formula	symmetry	case	functional	remark	result
cubic GeIn$_4$S$_4$	Pa$\bar{3}$, cubic	point defect Co$_{\mathrm{Ge}}$	an ML model of the study of a defect (r2SCAN, against HSE06's band edges)	further charges may be stable	defect formation energy for a midgap Fermi level, minimized over the allowed atomic chemical potentials 2.46 eV
trigonal Al$_4$Ga$_2$O$_9$	P$\bar{3}$c1, trigonal	point defect H$_{\mathrm{i}}$	an ML model of the study of a defect (r2SCAN, against HSE06's band edges)	further charges may be stable	defect formation energy for a midgap Fermi level, minimized over the allowed atomic chemical potentials 1.50 eV
tetragonal AgBa$_2$GaO$_4$	P4/mmm, tetragonal	point defect F$_{\mathrm{O}}$, at the allowed chemical potentials that minimize its formation energy	ML-r2SCAN with HSE06 band edges	further charges may be stable	energy of defect formation with the Fermi level at the gap centre 1.01 eV
rhombohedral CsPt$_4$S$_8$Tl$_7$	R3m, rhombohedral	point defect V$_{\mathrm{Pt}}$, at the allowed chemical potentials that minimize its formation energy	ML-r2SCAN with HSE06 band edges	further charges may be stable	energy of defect formation with the Fermi level at the gap centre 0.80 eV
tetragonal Cr$_2$O$_{11}$Ti$_4$	I4/mmm, tetragonal	point defect Cr$_{\mathrm{i}}$, at the allowed chemical potentials that minimize its formation energy	ML-r2SCAN with HSE06 band edges	further charges may be stable	energy of defect formation with the Fermi level at the gap centre -0.51 eV
monoclinic KLa$_2$O$_6$Ta	C2/m, monoclinic	point defect Nb$_{\mathrm{La}}$	an ML model of the study of a defect (r2SCAN, against HSE06's band edges)	further charges may be stable	defect formation energy for a midgap Fermi level, minimized over the allowed atomic chemical potentials 0.30 eV
monoclinic BaCa$_2$O$_6$W	P2$_1$/c, monoclinic	point defect N$_{\mathrm{O}}$, at the allowed chemical potentials that minimize its formation energy	ML-r2SCAN with HSE06 band edges	further charges may be stable	energy of defect formation with the Fermi level at the gap centre 1.87 eV
orthorhombic Ca$_5$N$_5$Nb	Pbcm, orthorhombic	point defect N$_{\mathrm{i}}$, at the allowed chemical potentials that minimize its formation energy	ML-r2SCAN with HSE06 band edges	further charges may be stable	energy of defect formation with the Fermi level at the gap centre 1.56 eV
Li2O	Pnma	Ge on Li's site, in the growth that favours it most	ML-r2SCAN with HSE06 band edges	further charges may be stable	energy of defect formation with the Fermi level at the gap centre 3.30 eV
Ba5RaO6	C2/m	interstitial O, in the growth that favours it most	ML-r2SCAN with HSE06 band edges	further charges may be stable	energy of defect formation with the Fermi level at the gap centre 0.65 eV
cubic CdGa$_2$O$_4$	Fd$\bar{3}$m, cubic	point defect H$_{\mathrm{i}}$	an ML model of the study of a defect (r2SCAN, against HSE06's band edges)	further charges may be stable	defect formation energy for a midgap Fermi level, minimized over the allowed atomic chemical potentials 0.21 eV
triclinic Mn$_2$S$_4$SiZn	P$\bar{1}$, triclinic	point defect Li$_{\mathrm{Zn}}$, at the allowed chemical potentials that minimize its formation energy	ML-r2SCAN with HSE06 band edges	further charges may be stable	energy of defect formation with the Fermi level at the gap centre -0.09 eV
monoclinic N$_{10}$Si$_7$Sr	Pc, monoclinic	point defect Li$_{\mathrm{Sr}}$, at the allowed chemical potentials that minimize its formation energy	ML-r2SCAN with HSE06 band edges	further charges may be stable	energy of defect formation with the Fermi level at the gap centre 1.55 eV
Cu2CdGeSe2Te2	Fmm2	Al on Ge's site, in the growth that favours it most	ML-r2SCAN with HSE06 band edges	further charges may be stable	energy of defect formation with the Fermi level at the gap centre 0.43 eV
ZnGeO3	R-3	interstitial As	an ML model of the study of a defect (r2SCAN, against HSE06's band edges)	further charges may be stable	defect formation energy for a midgap Fermi level, minimized over the allowed atomic chemical potentials 2.44 eV
Mg5ZnO6	C2/m	Ga on Zn's site, in the growth that favours it most	ML-r2SCAN with HSE06 band edges	further charges may be stable	energy of defect formation with the Fermi level at the gap centre -0.19 eV
Bi2GeO5	Cmc21	Sn on Bi's site, in the growth that favours it most	ML-r2SCAN with HSE06 band edges	further charges may be stable	energy of defect formation with the Fermi level at the gap centre 1.56 eV
Zn2SnO4	Cmmm	interstitial Co, in the growth that favours it most	ML-r2SCAN with HSE06 band edges	further charges may be stable	energy of defect formation with the Fermi level at the gap centre -0.37 eV
PbCrO4	I41/amd	K on Pb's site	an ML model of the study of a defect (r2SCAN, against HSE06's band edges, with one trapped carrier's self-interaction removed)	further charges may be stable	defect formation energy for a midgap Fermi level, minimized over the allowed atomic chemical potentials 0.77 eV
PdS	P42/m	Gd on Pd's site, in the growth that favours it most	ML-r2SCAN with HSE06 band edges	further charges may be stable	energy of defect formation with the Fermi level at the gap centre 0.41 eV
rhombohedral O$_3$TiZn	R3c, rhombohedral	point defect Y$_{\mathrm{Ti}}$	an ML model of the study of a defect (r2SCAN, against HSE06's band edges, with one trapped carrier's self-interaction removed)	further charges may be stable	defect formation energy for a midgap Fermi level, minimized over the allowed atomic chemical potentials 1.01 eV
Na5Gd4Si4O16F	I-4	F on O's site, in the growth that favours it most	ML-r2SCAN with HSE06 band edges	further charges may be stable	energy of defect formation with the Fermi level at the gap centre -0.10 eV
monoclinic MgMoO$_4$	C2/m, monoclinic	point defect Cl$_{\mathrm{O}}$, at the allowed chemical potentials that minimize its formation energy	ML-r2SCAN with HSE06 band edges	further charges may be stable	energy of defect formation with the Fermi level at the gap centre 0.80 eV
MgSe	P63/mmc	Al on Mg's site, in the growth that favours it most	ML-r2SCAN+rVV10 with HSE06 band edges	further charges may be stable	energy of defect formation with the Fermi level at the gap centre 0.19 eV